Surrogate-model predictions

ML-DFT-r2SCAN run on Zr5In4 (space group P63/mcm) finished: plasma frequency = 2.68 eV